Surrogate-model predictions

Formula	Symmetry	Case	Theory	Remark	Result
α-quartz SiO2	-	Sr at a Si site paired with a Zn_Si substitution	surrogate HSE06	shallow levels aren't counted	-2/-3 charge-state transition energy above the VBM 4.38 eV
monoclinic ZrO2	P21/c	Ga on O's site next to In on Zr's site	ML-estimated HSE06	shallow levels aren't counted	ε(0/-1) referenced to the valence band edge 3.19 eV
4H-SiC	-	Pt on Si's site next to interstitial Cu	surrogate HSE06	shallow levels aren't counted	+1/0 level relative to the VBM 0.82 eV
monoclinic Ga2O3	-	Re-on-Ga substitution adjacent to interstitial Ni	ML-HSE06	shallow levels aren't counted	+4/+3 level relative to the VBM 1.73 eV
α-Al2O3	R-3c	complex of yttrium substituting for aluminum and a Co_i interstitial	ML-predicted HSE06	shallow levels aren't counted	ε(-1/-2) − E_V 8.1 eV
α-BeO	-	P substituting for Be paired with an extra, interstitial Cl atom	ML-estimated HSE06	shallow levels aren't counted	transition level for +1/0 relative to the VBM 4.76 eV
monoclinic HfO<sub>2</sub>	P2<sub>1</sub>/c	complex formed by Hf-site W and the vanadium interstitial	ML-estimated HSE	shallow levels aren't counted	trap level E<sub>t</sub> − E<sub>v</sub> (2+/+) 3.25 eV
zinc-blende ZnS	-	Sb_Zn-Ta_Zn pair	estimated HSE06	shallow levels aren't counted	location of ε(+1/0) above the valence band edge 2.05 eV
InGaZnO4	P2/m	one Be atom in place of a host In atom in the first coordination shell of a vacancy on the Ga sublattice, an ordered alloy	ML-predicted HSE06	shallow levels aren't counted	thermodynamic charge transition level (0/-1) from the valence band 1.19 eV
diamond cubic Si	Fd-3m	chromium atom at an interstitial site beside a Cl_i interstitial	ML-HSE06	shallow levels aren't counted	+2/+1 charge-state transition energy above the VBM 0.28 eV
Hf0.5Zr0.5O2 in hafnia's polar orthorhombic form, with Hf and Zr in alternate (001) planes	-	Na_Zr substitution beside a Ba_Hf substitution	ML-predicted HSE06	shallow levels aren't counted	-1/-3 thermodynamic level (from VBM) 1.83 eV
wurtzite AlN	-	Be-on-Al substitution and the Ag_Al substitutional defect side by side	estimated HSE06	shallow levels aren't counted	transition level above valence band (+1/0) 0.34 eV
rutile GeO2	-	W_Ge-Zr_Ge complex	ML-estimated HSE06	shallow levels aren't counted	E(+2/+1) − E_VBM 2.62 eV
beta-Si3N4	P63/m	1NN complex of a single Br atom replacing N with C at a site normally held by N	ML-HSE06	shallow levels aren't counted	+3/+2 level, VBM-referenced 0.18 eV
C	Fd-3m	interstitial lithium beside germanium in place of one carbon atom	ML-predicted HSE06	shallow levels aren't counted	(0/-1) level measured from the valence band maximum 4.25 eV
diamond-cubic Ge	Fd-3m	S_Ge-Cl_i pair	ML-predicted HSE06	shallow levels aren't counted	transition level above valence band (+1/0) 0.66 eV
zinc-blende InP	-	substitutional As on the In sublattice paired with As replacing an In atom	ML-predicted HSE06	shallow levels aren't counted	position of the +1/0 level above the VBM 0.91 eV
antiferrodistortive SrTiO3	-	N on O's site next to interstitial K	ML-estimated HSE06	shallow levels aren't counted	transition level above valence band (+5/+4) 1.39 eV
zinc-blende GaP	-	1NN complex of one Ca atom in place of a host Ga atom with the K-on-Ga substitution	ML-predicted HSE06	shallow levels aren't counted	E(-2/-3) − E_VBM 1.29 eV
rutile SnO2	P42/mnm	N substituting for O next to N in place of one O atom	surrogate HSE06	shallow levels aren't counted	transition level above valence band (0/-1) 2.6 eV
bixbyite In2O3	-	Ba occupying one In site with a single Ag atom replacing In as its nearest neighbour	ML-HSE06	shallow levels aren't counted	+1/0 charge-state transition energy above the VBM 0.55 eV
zircon, ZrSiO4	-	nearest-neighbor pair of Sn replacing a Si atom and a Mn_Si substitution	ML-predicted HSE06	shallow levels aren't counted	+3/+2 ionization level above the VBM 0.16 eV
cubic BN	-	vacancy of N next to interstitial Co	ML-HSE06	shallow levels aren't counted	0/-1 ionization level above the VBM 5.07 eV